Machine-learning estimates for materials that may not exist (not simulated directly).

La₂ZnS₄ in Pnma, #62
functional: ML-r²SCAN+rVV10 and r²SCAN
intensity of the strongest infrared line: 696 km/mol

ordered Mg₀.₅Zn₂.₅Cu₂Ir in P4/mmm, #123
functional: ML-r²SCAN
electrical resistivity times electron mean free path (ρ·λ) for transport along the best axis: 11 ×10⁻¹⁶ Ω m²

Ni(111) in contact with lithiophosphate-type Li₃PO₄(010)
functional: ML-r²SCAN+rVV10
remark: this method failed a lab check
wetting angle: 135 degrees

CsSi in P-43n, #218
functional: ML-r²SCAN+SOC
spin splitting of the conduction band: 0 meV

Mg₁₃AsV₆F₄₀ in Pmmm, #47
functional: ML-r²SCAN+U
atomic volume: 12 Å³ per atom

Sr₂CaRuO₆ in P4/nmm, #129
functional: ML-r²SCAN
intensity reflection coefficient at 450 nm: 25 %

Y₇Zn₂Cu₂Ge₃Pd₄ in R3, #146
functional: ML-r²SCAN
elastic stiffness C13: 68 GPa

LaYPtZn in Amm2, #38
functional: ML-r²SCAN
plasmonic quality factor −ε1/ε2 at 633 nm: 0.6

ordered CdGe₀.₅Si₀.₅As₂(101) in I-4, #82
functional: ML-r²SCAN
filled surface-state position with respect to the VB maximum: 0.19 eV

K₂Hf(PO₄)₂ in R3m, #160
functional: ML-r²SCAN shifted to the HSE06 gap
direct-transition absorption coefficient α(589 nm): 0 per μm

P4/mmm TiAl(101) on Pnma ThS2(001)
functional: ML-r²SCAN+rVV10
interface dipole Δ: 0.6 eV

Na₂Gd₆BeWO₁₄ in R-3, #148
functional: ML-HSE06
optical anisotropy Δn: 0.02

PdRh₄ in Pmna, #53
functional: ML-r²SCAN+rVV10
density of states at the Fermi level: 1.5 per eV per atom

K2Zr3OF12 in R-3m
functional: ML-r²SCAN
gravimetric heat capacity at constant volume (298 K): 0.63 J/g·K

Bi₂Ge₂O₇ in Cc, #9
functional: ML-r²SCANh
atomic volume: 15 Å³ per atom

Si₃In₂NpO₉ in P-3m1, #164
functional: ML-r²SCAN
c-axis electron effective mass: 8 m_e

Ca₂₄Pd₅InO₃₆ in P-3, #147
functional: ML-HSE06
net magnetization: 0.03 Bohr magnetons per atom

BiCaF₅ in P2₁/c, #14
functional: ML-r²SCAN shifted to the HSE06 gap+SOC
estimated E_onset − Eg: 0.14 eV

NaBa3Cu5Ag in P21/m
functional: ML-r²SCAN
CIELAB lightness: 78

Sc5Al4Ge8Pd4Ru3 in R-3m
functional: ML-r²SCAN
real permittivity ε′ at 633 nm: 7

Ta₆Nb₅Rh in P2₁/c, #14
functional: ML-r²SCAN
interband ε2 at 0.75 eV: 64

Ba₂La₂S₅ in Cmce, #64
functional: ML-r²SCAN+rVV10
c-axis electron effective mass: 0.7 m_e

BaLa₂InGa₂NiAu in I4mm, #107
functional: ML-r²SCAN
Poisson ratio (ν): 0.32

Sr2PdAu4P3 in P-4m2
functional: ML-r²SCAN
abs. cross section per particle volume (small sphere in water, 700–1350 nm): 7.8 μm²/μm³